Machine-learning estimates, not calculations

With surrogate r2SCAN, we obtain for Hf in interstitial configuration in the +2 charge state in Si (diamond-cubic) a migration energy of 1.83 eV.
Calculations on the interstitial Pd atom in the 0 charge state in anatase TiO2 with surrogate HSE06 yield a kinetic barrier to long-range diffusion of 0.93 eV.
With ML-estimated HSE06, we obtain for the interstitial Pd atom [+1] in zinc-blende AlAs a rate-limiting migration barrier of 0.4 eV.
With ML-predicted HSE06, we obtain for the 0 state of interstitial Cr atoms in Ge (space group Fd-3m) (diamond-cubic) a migration barrier of 0.64 eV.
With surrogate r2SCAN, we obtain for interstitially diffusing Sb in charge state +1 in ZrO2 (monoclinic) a migration barrier of 2.21 eV.
Calculations on the Pt interstitial [0] in Cu2O (cuprite) with ML-r2SCAN yield an energy barrier for diffusion (excluding formation) of 0.77 eV.
Calculations on Fe(N) diffusing via V(N) in ZrN (rock-salt) with ML-predicted r2SCAN yield a diffusion barrier of 3.83 eV.
Calculations on vacancy-mediated Si_Cd (V_Cd partner) in charge state -2 in CdTe (zinc-blende) with estimated r2SCAN yield an energy barrier for diffusion (excluding formation) of 1.65 eV.
Calculations on Te on O moving with a neighbouring V_O with charge -2 in Y3Al5O12 (garnet) with ML-estimated r2SCAN yield a long-range migration barrier of 4.18 eV.
Calculations on diffusion of interstitial vanadium in α-quartz silica (neutral charge state) with estimated DFT (r2SCAN) yield a migration barrier of 0.81 eV.
With ML-predicted r2SCAN, we obtain for vacancy-mediated Fe_Ni (V_Ni partner) in NiSi (orthorhombic) an energy barrier for diffusion (excluding formation) of 2.58 eV.
Calculations on diffusing Fe interstitials carrying total charge +3 in HfO2 (polar orthorhombic) with estimated r2SCAN yield a migration barrier of 3.01 eV.
Calculations on diffusing W interstitials [+3] in GeO2 (space group P3121) (α-quartz) with ML-HSE06 yield a rate-limiting migration barrier of 1.49 eV.
Calculations on Pd_Ta–V_Ta pair in rock-salt TaC with surrogate r2SCAN yield an activation energy for migration of 4.19 eV.
With ML-predicted r2SCAN, we obtain for the +1 state of the interstitial Mn atom in Si2N2O (orthorhombic) a rate-limiting migration barrier of 0.35 eV.
Calculations on Zn interstitial carrying total charge +2 in Si3N4 (space group P63/m) (β-phase) with surrogate r2SCAN yield a migration energy of 0.04 eV.